Estimates, from a fitted model

Columns: ML-estimated second-order elastic constant C11 [GPa]; ML-estimated Youngs modulus [GPa]
Cs8In3Ag3Co2F26 = 75 45.4
Mg3In2Si3O12 = 255 191
CaMg(GeO3)2 = 202 154
Ag0.75V0.25 = 131 104
V7Ir = 308 206
Hf0.6Ta0.4C0.97 = 565 502
SbSi2 = 121 88
RbEuF3 (Pm-3m) = 80 52
CsYbO2 (R-3m) = 154 104
SrFe2N2O8 = 103 65
Co1.02Mn0.2Te2 = 117 93
TiSiO4 = 338 241
F2 = 6.3 8.9
MnAlRh2 = 248 216
BaGa2O4 (barium gallate) = 124 97
Er2Fe3Ir2O10 = 282 171
Sb2WO8 = 258 225
Rb2SBr6 = 21.8 19.7
SBr6 = 11.5 12.0
HoVO3.94S0.06 = 252 142
EuO0.84Se0.16 = 160 118
YNi1.7Rh0.3B2Co = 338 265
GdSb2O4Cl = 161 93
Mg3Ga2(MnO4)3 = 279 196